Approximate values from a learned model for real and hypothetical materials (not first-principles results)

Crystal & Space group & Method & Cohesive energy E$_{c}$ [eV/atom] \\
\hline
In2HgTe4MoSe2 & P1 & ML-r2SCAN+rVV10 & 3.07 \\
Ag1 I4 Na1 Te1 & No. 74 & ML-r2SCAN+rVV10 & 2.27 \\